Ti3Y on amorphous ZrO2 by ML-r2SCAN (remark: a learned potential made the glass) -> unrelaxed interfacial separation energy per unit area 4.58 J m⁻²
SrMg3O4 in Pm-3m by ML-r2SCAN -> high-frequency dielectric constant 3.51